## CuInSiS4 in I-4, Sn on In's site, in the growth that favours it most
ML-r2SCAN with HSE06 band edges results
remark: further charges may be stable
defect formation enthalpy with the Fermi energy at midgap: 0.63 eV

## monoclinic LaAl₄C₃N in C2/m, no. 12, Hᵢ, in the growth that favours it most
ML-r2SCAN with HSE06 band edges results
remark: further charges may be stable
defect formation enthalpy with the Fermi energy at midgap: 0.22 eV

## Suzuki-type Na₆CdCl₈, Hᵢ, in the growth that favours it most
ML-r2SCAN with HSE06 band edges results
remark: further charges may be stable
defect formation enthalpy with the Fermi energy at midgap: 1.79 eV

## Sn7GeO16 in Immm, interstitial Cu
an ML model of the study of a defect (r2SCAN, against HSE06's band edges) results
remark: further charges may be stable
defect formation energy at mid-gap under the most favorable growth conditions: 0.49 eV

## monoclinic Tl₂Mg₃Cl₈ in C2/m, no. 12, O_Cl
an ML model of the study of a defect (r2SCAN+rVV10, against HSE06's band edges) results
remark: further charges may be stable
defect formation energy at mid-gap under the most favorable growth conditions: 0.75 eV

## SrCaP2 in P-62m, C on P's site, in the growth that favours it most
ML-r2SCAN+rVV10 with HSE06 band edges results
remark: further charges may be stable
defect formation enthalpy with the Fermi energy at midgap: 3.23 eV

## RhSbSe3 in Pnma, Se on Sb's site, in the growth that favours it most
ML-r2SCAN with HSE06 band edges results
remark: further charges may be stable
defect formation enthalpy with the Fermi energy at midgap: 1.02 eV

## tetragonal AgHg₂AlTe₄ in I4̄2m, no. 121, Y_Hg, in the growth that favours it most
ML-r2SCAN+rVV10 with HSE06 band edges results
remark: further charges may be stable
defect formation enthalpy with the Fermi energy at midgap: 1.13 eV

## tetragonal Cs₂Ca₄SiAs₂ in I4/mmm, no. 139, P_Si, in the growth that favours it most
ML-r2SCAN+rVV10 with HSE06 band edges results
remark: further charges may be stable
defect formation enthalpy with the Fermi energy at midgap: -0.05 eV

## triclinic PbYCuSe₃ in P1, no. 1, Y_Pb, in the growth that favours it most
ML-r2SCAN with HSE06 band edges results
remark: further charges may be stable
defect formation enthalpy with the Fermi energy at midgap: 0.80 eV

## orthorhombic Y₃AlO₆ in Cmc2₁, no. 36, N_O, in the growth that favours it most
ML-r2SCAN with HSE06 band edges results
remark: further charges may be stable
defect formation enthalpy with the Fermi energy at midgap: 1.27 eV

## cubic InGa₁₂Al₃N₁₆ in I4̄3m, no. 217, Au_Ga
an ML model of the study of a defect (r2SCAN, against HSE06's band edges) results
remark: further charges may be stable
defect formation energy at mid-gap under the most favorable growth conditions: 6.02 eV

## monoclinic Ca₅MgTe₆ in C2/m, no. 12, Hᵢ, in the growth that favours it most
ML-r2SCAN+rVV10 with HSE06 band edges results
remark: further charges may be stable
defect formation enthalpy with the Fermi energy at midgap: 2.01 eV

## cubic BiIrS in P2₁3, no. 198, Se_S, in the growth that favours it most
ML-r2SCAN with HSE06 band edges results
remark: further charges may be stable
defect formation enthalpy with the Fermi energy at midgap: 0.11 eV

## ZnRh₂O₄ spinel, Pd_Zn, in the growth that favours it most
ML-r2SCAN with HSE06 band edges results
remark: further charges may be stable
defect formation enthalpy with the Fermi energy at midgap: 1.18 eV

## Ga3AlO6 in R-3, Mg on Ga's site, in the growth that favours it most
ML-r2SCAN with HSE06 band edges results
remark: further charges may be stable
defect formation enthalpy with the Fermi energy at midgap: 0.63 eV

## tetragonal ZnSiAs₂ in I4̄2d, no. 122, Cuᵢ
an ML model of the study of a defect (r2SCAN, against HSE06's band edges) results
remark: further charges may be stable
defect formation energy at mid-gap under the most favorable growth conditions: 1.68 eV

## 1:2 ordered perovskite Ba₃MgTa₂O₉, Ca_Mg, in the growth that favours it most
ML-r2SCAN with HSE06 band edges results
remark: further charges may be stable
defect formation enthalpy with the Fermi energy at midgap: 0.47 eV

## orthorhombic BeGeN₂ in Pmc2₁, no. 26, Cd_Be, in the growth that favours it most
ML-r2SCAN with HSE06 band edges results
remark: further charges may be stable
defect formation enthalpy with the Fermi energy at midgap: 2.68 eV

## rhombohedral GaAlSb₂ in R3m, no. 160, Sb_Al, in the growth that favours it most
ML-r2SCAN+rVV10 with HSE06 band edges results
remark: further charges may be stable
defect formation enthalpy with the Fermi energy at midgap: 1.54 eV

## CdTe in F-43m, interstitial H
an ML model of the study of a defect (r2SCAN, against HSE06's band edges) results
remark: further charges may be stable
defect formation energy at mid-gap under the most favorable growth conditions: 1.86 eV

## orthorhombic Nd₃S₂Br₅ in Pnma, no. 62, Liᵢ
an ML model of the study of a defect (r2SCAN+rVV10, against HSE06's band edges) results
remark: further charges may be stable
defect formation energy at mid-gap under the most favorable growth conditions: -0.52 eV

## CaSiN2 in Pbca, Tm on Ca's site, in the growth that favours it most
ML-r2SCAN with HSE06 band edges results
remark: further charges may be stable
defect formation enthalpy with the Fermi energy at midgap: 0.27 eV

## Na2CeYS4 in P2/m, Na on Y's site, in the growth that favours it most
ML-r2SCAN with HSE06 band edges results
remark: further charges may be stable
defect formation enthalpy with the Fermi energy at midgap: 0.11 eV

## hexagonal CaZnOS in P6₃mc, no. 186, F_S
an ML model of the study of a defect (r2SCAN, against HSE06's band edges, with one trapped carrier's self-interaction removed) results
remark: further charges may be stable
defect formation energy at mid-gap under the most favorable growth conditions: 1.26 eV

## tetragonal Fe₃O₄ in P4₁, no. 76, v_O, in the growth that favours it most
ML-r2SCAN with HSE06 band edges results
remark: further charges may be stable
defect formation enthalpy with the Fermi energy at midgap: 1.53 eV

## orthorhombic SnGeO₄ in Cmmm, no. 65, Sb_Ge, in the growth that favours it most
ML-r2SCAN with HSE06 band edges results
remark: further charges may be stable
defect formation enthalpy with the Fermi energy at midgap: -1.27 eV

## triclinic Na₅LaScMnS₇ in P1, no. 1, Y_Sc
an ML model of the study of a defect (r2SCAN, against HSE06's band edges) results
remark: further charges may be stable
defect formation energy at mid-gap under the most favorable growth conditions: -0.08 eV

## orthorhombic HgP₂ in Pna2₁, no. 33, Ge_P, in the growth that favours it most
ML-r2SCAN with HSE06 band edges results
remark: further charges may be stable
defect formation enthalpy with the Fermi energy at midgap: 0.47 eV

## tetragonal Ca₂Cu₂Te₃ in I4̄, no. 82, Tl_Ca
an ML model of the study of a defect (r2SCAN+rVV10, against HSE06's band edges, with one trapped carrier's self-interaction removed) results
remark: further charges may be stable
defect formation energy at mid-gap under the most favorable growth conditions: 0.11 eV

## hexagonal WSe₂ in P6₃/mmc, no. 194, As_Se, in the growth that favours it most
ML-r2SCAN+rVV10 with HSE06 band edges results
remark: further charges may be stable
defect formation enthalpy with the Fermi energy at midgap: 0.31 eV

## Cu2CdGeTeSe3 in Cm, N on Te's site, in the growth that favours it most
ML-r2SCAN+rVV10 with HSE06 band edges results
remark: further charges may be stable
defect formation enthalpy with the Fermi energy at midgap: 2.57 eV